Estimated by a model fitted to DFT

A-La2O3, Cl_O-V_La complex
functional: ML-estimated HSE06
remark: shallow levels aren't counted
+2/0 ionization level above the VBM: 1.03 eV

ZnSe, Ta_i^+5, zinc-blende
functional: ML-HSE06
migration barrier: 2.16 eV

4H-SiC (P63mc), Cd-on-C substitution paired with C occupying one Si site at nearest-neighbour distance
functional: ML-HSE06
remark: shallow levels aren't counted
transition level above valence band (+2/+1): 0.27 eV

HfZrO4 (Pc), strontium in place of one zirconium atom beside carbon replacing an oxygen atom, an ordered alloy
functional: ML-predicted HSE06
binding energy (positive if they attract) (C_O(+2) + Sr_Zr(-2) → C_O–Sr_Zr(0)): 1.34 eV